Estimates, from a fitted model

Columns: ML-estimated thermal conductivity [W/(m K)]; ML-estimated bulk modulus B [GPa]
Hg₂Bi₆Se₁₁ (mercury bismuth selenide) is 0.65 45.4
Ti₃O₄ (titanium oxide) is 4.72 208
Ba₄YbFe₃O₁₀ (barium ytterbium iron oxide) is 2.60 103
NdTiCuO (neodymium titanium copper oxide) is 5.6 103
Cd₂Co₁₂P₇ (cadmium cobalt phosphide) is 3.15 182
Si₃P₄Pt is 10.3 131
LiTlTe (lithium thallium telluride) is 0.63 22.0
BaV3F17 is 1.23 16.6
AlCsSi₃O₈ is 2.15 60
V2PdS6 is 12.6 47.0
In₂BaGeS₆ (R3) is 0.84 37.8
MoAg₃O₃F₃ is 0.67 53
corundum-type cobalt sesquioxide is 18.3 244
ErP₅ (erbium phosphide) is 4.37 67
KNiAs (potassium nickel arsenide) (F4̄3m) is 11.0 36.2
BaTeCrO₅I₂ is 1.19 38.6